Rough figures, taken from calculations and perturbed at random

When a hafnium vacancy in HfSiO4 (hafnium silicate) [I4_1/amd, tetragonal] is calculated with approximate HSE06 (remark: v_Hf(-4) may not be converged), the (2−/4−) level's depth below the conduction band minimum is 5.38 eV.